ML estimates.

[ML-r2SCAN] glassy Al₀.₅₇Ta₀.₂₃Sr₀.₂O₁.₆₃ (remark: a learned potential made the glass): dielectric constant κ (static) = 11.2
[an ML model of a learned potential] amorphous 95.4SiO2–1.5Ta2O5–3TiO2 (mol%): volumetric mass density = 2.33 g/cm3
[ML-r2SCAN] La₂ScSe (R3̄m, rhombohedral): compression modulus = 43.4 GPa
[ML-r2SCAN with HSE06 band edges] Ni2In3 on 3C-SiC(110) (remark: this method failed a lab check): Schottky barrier height for electrons = 0.71 eV
[ML-r2SCAN+rVV10] glassy Zr₀.₃₆Ta₀.₃₅Hf₀.₂₉O₂.₁₇ (remark: a learned potential made the glass): volumetric mass density = 7.52 g/cm3
[ML-r2SCAN on a learned potential's paths] NaRh₃ (Pm3̄m, cubic), Rh vacancy (V_Rh) diffusion, path: the easiest: activation barrier for hopping = 1.35 eV
[ML-r2SCAN+rVV10 with HSE06 band edges] pyrochlore La₂Zr₂O₇ (110) covered by cubic LaS (100) (remark: this method failed a lab check): Schottky barrier height for electrons = 0.87 eV
[ML-r2SCAN+rVV10] Sr (001) deposited on HfN (110) (rock salt type) (remark: this method failed a lab check): work of separation W_sep = 2.14 J/m2